Neural-network predictions

| crystal | space group | case | functional | valence band maximum below the vacuum level [eV] |
|---|---|---|---|---|
| Ba2CoO7S2(001) surface | No. 113 | from the bulk band edges | ML-HSE06 | 4.52 |